A machine-learned model estimated all of the following values to approximate the stated functional; they are not calculations or measurements. Some random noise has been added.

In surrogate r2SCAN, the best-site segregation energy (interface minus semiconductor interior) associated with the C interstitial at the buried interface of BaGe6-covered Si(110) (remark: an idealized interface) is -0.3 eV.
As for an extra Sc atom between lattice sites and substitutional S in adjacent positions in the Si (Fd-3m) lattice, the pair binding energy (neutral charge states, negative if unbound) with surrogate HSE06 comes out at 1.40 eV.
Going by surrogate HSE06, the defect-pair binding energy for the nearest-neighbour configuration of substitutional Bi on the O site and a single C atom replacing O in SnO2 (remark: all defects neutral) should be about 1.7 eV.
According to surrogate r2SCAN+rVV10, the relaxed interfacial work of separation for Rh(111) deposited over 9.5 atoms/nm² of Si on X1 oxyorthosilicate-type La2SiO5(100) (remark: this method failed a lab check: a work of adhesion's change between two substrates) equals 1.5 J/m².
As for substitutional Zr on the Al site immediately neighbouring interstitial Cl in AlN (P63mc), the defect-pair binding energy (all species neutral, positive for attraction) with surrogate HSE06 comes out at about 4.05 eV.
Modelling Si containing B substituting for Si and Ga on a host lattice site as nearest neighbours with surrogate HSE06, one finds that the neutral binding energy (referenced to the two isolated neutral defects, positive if pairing is favoured) is -0.04 eV.
Modelling one Ti atom in an interstitial position at the boundary between Si(001) and a film of VGe2 (CrSi2 type) (remark: an idealized interface) with surrogate r2SCAN, one finds that the segregation energy (minimum dopant energy over interface sites minus its energy within the semiconductor) is -1.6 eV.
For one As atom in place of a host O atom as a nearest neighbour of the P-on-O substitution in In2O3, surrogate HSE06 gives the neutral-pair binding energy as -0.15 eV.
Using surrogate r2SCAN, we find that the work of adhesion (energy per area to part the interface into relaxed surfaces, leaving the impurity where the energy is lower) for Au(001)/Ta2B(101) (CuAl2 structure) with S at a dose of 3.1e14 cm^-2 between film and substrate (remark: not checked against measurements) is about 1.8 J/m².
Within the surrogate r2SCAN approximation, the interfacial work of separation (both surfaces relaxed, impurity retained by the one that binds it more strongly) for an overlayer of In(101) on ZrO2(001) (baddeleyite structure) with Cl at a dose of 1.4e15 cm^-2 at the buried interface (remark: not checked against measurements) takes the value 0.18 J/m2.
